Estimates only: a machine-learned model predicted what each named method would give, and no value below is a calculation or measurement. Some random noise has been added.

Method: surrogate HSE06; property: pair stabilization energy (energy saved by combining two neutral defects into a neutral complex); structure: substitutional Cu on the Ge site with the Zn-on-Ge substitution as its nearest neighbour in SiGe (F-43m); value: 0.62 eV.
Question: For a vacancy with one Si and one As on neighbouring lattice sites in germanium, what is the total binding energy (neutral cluster relative to all its separate neutral parts, positive if bound) in surrogate HSE06? Answer: 1.6 eV.
System: silicon with the Fe-on-Si substitution sitting right next to one Ba atom in place of a host Si atom (remark: all defects neutral); functional: surrogate HSE06; pair binding energy: 1.59 eV.
Surrogate HSE06 pairing energy (isolated neutral defects minus neutral pair, positive if bound) for substitutional Pt next to an interstitial Ru atom in Si (Fd-3m): 1.4 eV.
The surrogate HSE06 number for the pair dissociation energy (energy needed to split the neutral pair into isolated neutral defects) of Ga on a host lattice site in the first coordination shell of Te substituting for Ge in Ge (Fd-3m) is 1.5 eV.
The predicted binding energy of the added interstitial for the Zr interstitial bound to a complex of one vacancy and two Zn on adjoining lattice sites in Ge (remark: all defects neutral), using surrogate HSE06, is 2.6 eV.
Note that the surrogate HSE06 defect-pair binding energy for the 1NN complex of the Au_i defect with the Pt_i defect in Ge (Fd-3m) (remark: all defects neutral) is 1.27 eV.
For reference, the surrogate HSE06 binding energy (cost of moving the two defects far apart, all species neutral) for SiGe, ordered as zinc blende (the real alloy is random) with substitutional Co on the Si site sitting right next to As at a site normally held by Si is about 1.1 eV.
Note on the defect in Ge made by adding the H_i defect to the Sn4V cluster (remark: all defects neutral): binding energy of the added interstitial with surrogate HSE06 is 0.9 eV.
We consider the Ta_Ge substitutional defect paired with the Ru interstitial at nearest-neighbour distance in germanium, for which the surrogate HSE06 binding energy (energy released when two neutral defects form a neutral pair) is 1.77 eV.
Using surrogate HSE06, we find that the binding energy (separated minus paired, all defects neutral) for SiGe, ordered as zinc blende (the real alloy is random) with a single Cr atom replacing Si sitting right next to the Sr_Ge substitutional defect is about 1.93 eV.
Result for N substituting for Ge paired with the Ru-on-Ge substitution at nearest-neighbour distance in Ge (Fd-3m), surrogate HSE06 level, complex binding energy (sum of the two neutral formation energies minus that of the neutral pair): about 1.58 eV.
Density functional theory with surrogate HSE06 puts the pair dissociation energy (energy needed to split the neutral pair into isolated neutral defects) for a defect pair in SiGe (F-43m) with the Sr-on-Ge substitution next to the Na-on-Ge substitution at 3.20 eV.
For reference, the surrogate HSE06 interstitial trapping energy for the complex formed when interstitial Na joins the vacancy-dopant cluster S2V in silicon (remark: all defects neutral) is 2.3 eV.
The predicted complex binding energy (sum of the two neutral formation energies minus that of the neutral pair) for In at a site normally held by Ge and one F atom in place of a host Ge atom in adjacent positions in the SiGe lattice, using surrogate HSE06, is 1.3 eV.
Question: For a substitutional Li atom and an interstitial S atom on neighbouring sites in silicon, what is the binding energy (energy released when two neutral defects form a neutral pair) in surrogate HSE06? Answer: 3.41 eV.
Result for the defect in Ge (Fd-3m) made by adding interstitial O to a dopant-vacancy complex of composition BV, surrogate HSE06 level, neutral-interstitial binding energy: 2.05 eV.
Surrogate HSE06 | the 1NN complex of a single Ag interstitial with Co at an interstitial site in Si (Fd-3m) | binding energy (separated minus paired, all defects neutral) | 0.9 eV
